Estimated by a model fitted to DFT

θ-Al2O3 (C2/m), interstitial Co next to interstitial Fe
functional: ML-predicted HSE06
remark: shallow levels aren't counted
+3/+2 level, VBM-referenced: 1.9 eV

α-quartz GeO2 (P3121), Mg atom occupying a Ge site next to a Ti_Ge substitution
functional: ML-HSE06
remark: shallow levels aren't counted
transition level above valence band (+2/+1): 0.36 eV

InGaZnO4 (P2/m), N on O's site next to Si on Zn's site, an ordered alloy
functional: ML-estimated HSE06
remark: shallow levels aren't counted
transition level above valence band (+2/+1): 0.79 eV

C-type Y2O3, copper interstitial beside substitutional beryllium on the yttrium sublattice
functional: ML-predicted HSE06
remark: shallow levels aren't counted
position of the -1/-2 level above the VBM: 5.09 eV